FeBi2Se4 (iron bismuth selenide) (space group No. 12); ML-r²SCAN+rVV10; effective mass of holes: 2.96 m0